Machine-learning estimates, not calculations

Q: What does ML-r2SCAN+rVV10 give for a Bi2Ir2O7 (111) (Fd-3m)/HoHg (100) (Pm-3m) junction?
A: The work of separation per unit area is 5.1 J/m2.